crystal  theory  remark  valence-band edge of the film above that of the substrate [eV]
cubic ZrO2 (111) on top of cubic GeTe (111)  ML-r2SCAN+rVV10 with HSE06 band edges  -  -4.06
BaCeO3 (001) on top of RbHoSe2 (10-14)  ML-r2SCAN+rVV10 with HSE06 band edges  4f levels left out  -1.89
ScAlN2 (010) [wurtzite (10-10)] on top of In2S3 (001)  ML-r2SCAN+rVV10 with HSE06 band edges  -  0.25
P63/m Si3N4(10-10) on Fm-3m K2S(111), fit 2  ML-r2SCAN+rVV10 with HSE06 band edges  -  -0.17
CaNb2O4 (100) on top of LaInO3 (100)  ML-r2SCAN+rVV10 with HSE06 band edges  -  3.34
YF3 (101) on top of SiO2 (101) (I-42d), fit 2  ML-r2SCAN+rVV10 with HSE06 band edges  -  -1.49
AlInAs2 (100) [zincblende (110)] on top of AlAs (100)  ML-r2SCAN+rVV10 with HSE06 band edges  -  0.37
CaPdF6 (01-12) on top of LiNbO2 (0001)  ML-r2SCAN+rVV10 with HSE06 band edges  -  -3.28